ZnSi3H4C4O13 [P3] by ML-hybrid DFT (HSE06) -> estimated E$_g$ (direct) 6.74 eV
Sn$_2$CBr$_3$N$_3$O$_3$ [P2$_1$/c, no. 14] by ML-DFT (r2SCAN) -> estimated E$_g$ (direct) 3.06 eV